Output of a DFT surrogate for materials that may not exist:

ML-r²SCAN run on amorphous Hf0.71Ta0.26Ti0.03O2.13 (remark: a learned potential made the glass) finished: DC dielectric constant = 19
ML-r²SCAN run on amorphous Ta0.68Ge0.22Al0.1O2.29 (remark: a learned potential made the glass) finished: DC dielectric constant = 14
ML-r²SCAN run on amorphous Ta0.59Hf0.35Nb0.06O2.32 (remark: a learned potential made the glass) finished: DC dielectric constant = 18
ML-r²SCAN run on amorphous Al0.87Si0.08Sr0.05O1.51 (remark: a learned potential made the glass) finished: DC dielectric constant = 8
ML-r²SCAN run on amorphous In0.47Si0.27Ga0.26O1.64 (remark: a learned potential made the glass) finished: DC dielectric constant = 11
ML-r²SCAN run on amorphous silicon zirconium aluminum oxynitride (Zr/(Si+Zr+Al) = 0.21, Al/(Si+Zr+Al) = 0.13, N/(N+O) = 0.66) (remark: a learned potential made the glass) finished: DC dielectric constant = 11
ML-r²SCAN run on amorphous hafnium titanium oxynitride (Ti/(Hf+Ti) = 0.29, N/(N+O) = 0.35) (remark: a learned potential made the glass) finished: DC dielectric constant = 26
ML-r²SCAN run on amorphous Se0.49Sb0.38Te0.08S0.05 (remark: a learned potential made the glass) finished: DC dielectric constant = 31
ML-r²SCAN run on amorphous Sr5Se95 (remark: a learned potential made the glass) finished: DC dielectric constant = 9
ML-r²SCAN run on amorphous Si56B21Zn15P8 oxide (remark: a learned potential made the glass) finished: DC dielectric constant = 4.6
ML-r²SCAN run on amorphous boron strontium oxynitride (Sr/(B+Sr) = 0.27, N/(N+O) = 0.71) (remark: a learned potential made the glass) finished: DC dielectric constant = 9
ML-r²SCAN run on amorphous Hf52Al43Y5 oxide (remark: a learned potential made the glass) finished: DC dielectric constant = 15